Machine-learning estimates, not calculations

diamond (C), Bi at a C site next to Sc replacing a C atom by ML-HSE06 (remark: shallow levels aren't counted) → energy of the 0/-1 transition above the valence band top 4.41 eV
HfZrO4 (Pc), nearest-neighbor pair of Si in place of one Hf atom and C at a Hf site, an ordered alloy by estimated HSE06 (remark: shallow levels aren't counted) → ε(-4/-5) − E_V 5.32 eV
wurtzite GaN (P63mc), complex of B on the Ga site and a Fe_i interstitial by ML-predicted HSE06 (remark: shallow levels aren't counted) → thermodynamic charge transition level (+1/0) from the valence band 2.72 eV
monoclinic HfO2 (P21/c), complex of substitutional Ca on the Hf sublattice and K at a Hf site by ML-predicted HSE06 (remark: shallow levels aren't counted) → (0/-1) level measured from the valence band maximum 1.07 eV
4H-SiC, substitutional P on the C site and Ti occupying one C site side by side by ML-estimated HSE06 (remark: shallow levels aren't counted) → ε(+2/+1) above the valence band maximum 0.59 eV
monoclinic ZrO2, F on the O sublattice directly beside one W atom in place of a host Zr atom by ML-predicted HSE06 (remark: shallow levels aren't counted) → ε(+2/+1) − E_V 3.28 eV
molybdenite (MoS2) (P63/mmc), extra H atom between lattice sites immediately neighbouring the Li_i defect by ML-HSE06 (remark: shallow levels aren't counted) → (+2/0) level measured from the valence band maximum 0.44 eV